Gallium substituting for phosphorus (Ga_P) in manganese tetraphosphide (No. 2) (at the chemical potential limit most favorable to the defect) was studied in ML-r²SCAN with HSE06 band edges (remark: further charges may be stable), where its formation energy (charge 0, Fermi level at VBM) equals 1.8 eV. Pd on Sc's site in La2PdScO6 (P1) (in the growth that favours it most) was studied in ML-r²SCAN with HSE06 band edges (remark: further charges may be stable), where its formation energy (charge 0, Fermi level at VBM) equals 0.3 eV. Within ML-r²SCAN with HSE06 band edges, nitrogen substituting for oxygen (N_O) in niobium pentoxide (No. 15) (at the chemical potential limit most favorable to the defect) (remark: further charges may be stable) is found to have a formation energy (charge 0, Fermi level at VBM) of 3.0 eV. Aluminum substituting for lithium (Al_Li) in Li4SrP2 (No. 166) (at the chemical potential limit most favorable to the defect) was studied in ML-r²SCAN with HSE06 band edges (remark: further charges may be stable), where its formation energy (charge 0, Fermi level at VBM) equals 1.5 eV. Antisite tellurium on the manganese sublattice (Te_Mn) in MgMnTe2 (No. 26) (at the chemical potential limit most favorable to the defect) was studied in ML-r²SCAN+rVV10 with HSE06 band edges (remark: further charges may be stable), where its formation energy (charge 0, Fermi level at VBM) equals 1.5 eV. Within ML-r²SCAN with HSE06 band edges, gallium substituting for germanium (Ga_Ge) in BaSi2-type barium digermanide (at the chemical potential limit most favorable to the defect) (remark: further charges may be stable) is found to have a formation energy (charge 0, Fermi level at VBM) of 0.7 eV. Within ML-r²SCAN with HSE06 band edges, zirconium substituting for scandium (Zr_Sc) in YScO2(O2) (No. 2) (at the chemical potential limit most favorable to the defect) (remark: further charges may be stable) is found to have a formation energy (charge 0, Fermi level at VBM) of 1.4 eV. Li on Zn's site in Mg3ZnO4 (Pm-3m) (in the growth that favours it most) was studied in ML-r²SCAN with HSE06 band edges (remark: further charges may be stable), where its formation energy (charge 0, Fermi level at VBM) equals 1.1 eV. Nickel substituting for cobalt (Ni_Co) in Zn5Co6O14 (No. 14) (at the chemical potential limit most favorable to the defect) was studied in ML-r²SCAN with HSE06 band edges (remark: further charges may be stable), where its formation energy (charge 0, Fermi level at VBM) equals 0.6 eV. Within ML-r²SCAN with HSE06 band edges, Al on In's site in InAlO3 (R-3) (in the growth that favours it most) (remark: further charges may be stable) is found to have a formation energy (charge 0, Fermi level at VBM) of 0.6 eV. Within ML-r²SCAN with HSE06 band edges, interstitial hydrogen (H_i) in CdAl4As4Se (No. 160) (at the chemical potential limit most favorable to the defect) (remark: further charges may be stable) is found to have a formation energy (charge 0, Fermi level at VBM) of 2.4 eV. Molybdenum substituting for vanadium (Mo_V) in cadmium metavanadate (No. 12) (at the chemical potential limit most favorable to the defect) was studied in ML-r²SCAN with HSE06 band edges (remark: further charges may be stable), where its formation energy (charge 0, Fermi level at VBM) equals 0.3 eV. Within ML-r²SCAN with HSE06 band edges, Ga on Tb's site in SbGaTb2S6 (P21/m) (in the growth that favours it most) (remark: further charges may be stable) is found to have a formation energy (charge 0, Fermi level at VBM) of 1.0 eV. Aluminum substituting for zinc (Al_Zn) in Zn3Se2S (No. 9) (at the chemical potential limit most favorable to the defect) was studied in ML-r²SCAN with HSE06 band edges (remark: further charges may be stable), where its formation energy (charge 0, Fermi level at VBM) equals 1.2 eV. Within ML-r²SCAN with HSE06 band edges, a sulfur vacancy (V_S) in ordered Cd0.75Hg0.25S (No. 215) (at the chemical potential limit most favorable to the defect) (remark: further charges may be stable) is found to have a formation energy (charge 0, Fermi level at VBM) of 1.9 eV. Phosphorus substituting for sulfur (P_S) in beryllium sulfide (No. 216) (at the chemical potential limit most favorable to the defect) was studied in ML-r²SCAN with HSE06 band edges (remark: further charges may be stable), where its formation energy (charge 0, Fermi level at VBM) equals 1.4 eV.